SrTeSe$_{3}$ [Pna2$_{1}$] | ML-r²SCAN+rVV10 | average electron effective mass 0.47 m_e
SrBa$_{3}$(CO$_{3}$)$_{4}$ [R32] | ML-DFT (r2SCAN) | average electron effective mass 1.43 m_e